Estimates, from a fitted model

ML-estimated thermal conductivity [W m⁻¹ K⁻¹]
Ce(InO2)3 is 4.26
Yb0.02MgSiB0.2N1.8O0.03 is 9.3
I4/mcm Mg2TlF5 is 2.02
neodymium pyrogermanate (Nd2Ge2O7) is 2.21
LiAgCl2 is 0.79
PdMnBi is 15.5
CaCdSb2 is 1.27
YMg2Si2 is 15.5
Pm-3m RbSrF3 is 2.33
Na4ZnAs2 is 1.82
KAlSe2 is 1.59
DyNdSe3 is 1.15
Cr2Ga4O9 is 6.6
AlSi4W3 is 22.0
MgSi0.8Ge0.2N2Yb0.02O0.03 is 12.6